Estimates, from a fitted model

Columns: ML-estimated volume per atom V₀ [Å³]; ML-estimated enthalpy of formation ΔH_f [eV/atom]; ML-estimated thermal conductivity [W/(cm K)]; ML-estimated bulk modulus [gigapascals]; ML-estimated Debye θ [kelvin]
InAg₁₁Cl₂O₆ (P-1, no. 2), 16.6 -0.48 0.0065 72 167
KCoC₄S₄, 23 -0.08 0.0228 16.9 205
La₅H₄FO₁₀, 13.3 -3.0 0.0192 94 347
SrBiF₄, 16.3 -3.1 0.0119 65 270
NdInS₂O, 20 -2.0 0.0175 85 278
FSc₂, 17.1 -2.0 0.102 83 439
K3Ga2Br9, 33 -1.5 0.0055 11.9 133
Ni₂AsSe₂, 17.1 -0.34 0.137 59 246
ordered AlAgS₀.₅Se₁.₅, 23 -0.77 0.0058 59 222
Li₄SeO₅, 9.6 -1.9 0.0276 68 555
SbAs₃O₄F₆, 15.9 -1.9 0.0110 19.7 218
FeH₆N₄O₆, 10.0 -0.51 0.0180 18.8 311
KBH₃C₆F₅, 12.3 -1.2 0.0145 11.5 247
Ba₃ZnRhO₆, 15.4 -2.3 0.0151 106 300
Ca₄ZrP₄ (P-43n, no. 218), 24 -1.3 0.0242 57 375
HgDySe₂Br, 28 -1.3 0.0068 31.5 150
LaBiTe, 32 -1.3 0.109 60 198
Ba2Sr10B2Mo6O27, 14.1 -2.8 0.0171 106 391
CsAl₃Se₂O₆F₆, 14.1 -2.7 0.0190 40.0 361
TmAl₃As₂H₆O₁₄, 9.3 -2.2 0.0280 92 558
Ge₂O₂NI, 19.7 -1.1 0.0406 36.1 265
CsNaV₆O₉F₇, 13.5 -2.8 0.0163 52 359
Na₂WSF₆, 15.6 -2.5 0.0113 26.6 228
AlZnAg₂, 16.0 -0.08 0.86 100 236